# Properties predicted by machine learning (not first-principles results)

- amorphous La54Al34Zn12 oxide: ML-r2SCAN with HSE06's shift (remark: a learned potential made the glass; this method failed a lab check) predicted Tauc gap 5.2 eV
- Tl2YScTe4 (P2/m): ML-r2SCAN+rVV10 enthalpy of formation -1.2 eV atom⁻¹
- PdICl (Pca21), (011)-oriented surface: ML-r2SCAN+rVV10 ionization energy 6.2 eV
- Cs4HfSe4 (I-42m): ML-r2SCAN+rVV10 enthalpy of formation -1.5 eV atom⁻¹
- La3VRuSbO9 (P-3m1): ML-r2SCAN+U electron effective mass m* 5 m_e
- Ni6PdS8 (I4/m): ML-r2SCAN+U enthalpy of formation -0.4 eV atom⁻¹
- La4As2C5 (C2/m), (310) surface: ML-r²SCAN surface energy γ 0.7 J/m2
- ordered AgW0.5Mo0.5O3 (Fm-3m), (111)-oriented surface: ML-r²SCAN surface energy γ 1.0 J/m2
- Nb3Mo3AlSn (R3), (12-32)-oriented surface: an ML model of the study of adsorption in HSE06 (starting from r2SCAN's structures) Ead of H using HSE06 -1.1 eV
- lanthanum gallate (LaGaO3) (Pnma), oxygen diffusion via vacancies, ion charge: -2, path: the easiest: ML-r2SCAN on a learned potential's paths Em 0.4 eV
- hexagonal WS2 (0001) grown on NdBr3 (10-10) (P63/m): ML-r2SCAN+rVV10 with HSE06 band edges (remark: 4f levels left out) ΔEv (WS2 relative to NdBr3) 2.4 eV
- Mg2Ag7InSb2 (Cmmm): ML-r2SCAN+rVV10 enthalpy of formation -0.1 eV atom⁻¹